{"formula": "SnZr3Sr4O12", "sg": "Pnnn", "xc": "ML-r2SCAN meta-GGA", "remark": "without LO-TO splitting", "highest-frequency Γ mode without LO–TO splitting [cm⁻¹]": 808}
{"formula": "Tm3DyO6", "sg": "Ia-3", "xc": "ML-r2SCAN+U", "remark": "without LO-TO splitting", "highest-frequency Γ mode without LO–TO splitting [cm⁻¹]": 610}
{"formula": "Sr2BaGe3O9", "sg": "P2_1/c", "xc": "ML-r2SCAN meta-GGA", "remark": "without LO-TO splitting", "highest-frequency Γ mode without LO–TO splitting [cm⁻¹]": 856}
{"formula": "B3TeO7", "sg": "C222_1", "xc": "ML-r2SCAN+U", "remark": "without LO-TO splitting", "highest-frequency Γ mode without LO–TO splitting [cm⁻¹]": 1433}
{"formula": "FeBr", "sg": "P6_3mc", "xc": "ML-r2SCAN meta-GGA", "remark": "without LO-TO splitting", "highest-frequency Γ mode without LO–TO splitting [cm⁻¹]": 262}
{"formula": "Zn2CaAs2", "sg": "I4/mmm", "xc": "ML-r2SCAN meta-GGA", "remark": "without LO-TO splitting", "highest-frequency Γ mode without LO–TO splitting [cm⁻¹]": 231}
{"formula": "strontium lanthanum gallate", "sg": "I4mm", "xc": "ML-r2SCAN meta-GGA", "remark": "without LO-TO splitting", "highest-frequency Γ mode without LO–TO splitting [cm⁻¹]": 635}
{"formula": "Rb3HfIn3W6O26", "sg": "C2/c", "xc": "ML-r2SCAN meta-GGA", "remark": "without LO-TO splitting", "highest-frequency Γ mode without LO–TO splitting [cm⁻¹]": 973}